Rough figures, taken from calculations and perturbed at random

| crystal | space group | system | theory | remark | binding energy associated with Si_Hf(+1) + Ti_Hf(+1) → Si_Hf–Ti_Hf(+2) [eV] |
|---|---|---|---|---|---|
| HfO2 | Pca21 | Si substituting for Hf as a nearest neighbour of Ti occupying one Hf site | approximate HSE06 | the host may rearrange around Si_Hf–Ti_Hf(+2) | 0.53 |